Surrogate-model predictions for possibly hypothetical materials (not simulated directly)

| Crystal | Functional | Specific interfacial energy [J m-2] |
|---|---|---|
| ZnSe(110) contacted by LaRh3 | ML-r2SCAN meta-GGA | -0.55 |